compound; symmetry; functional; bulk modulus [GPa]
K2In2B2P4O16(OH)2; P-1; ML-DFT-r2SCAN; 59
Sc2MnPd5; Pbam; ML-DFT-r2SCAN; 145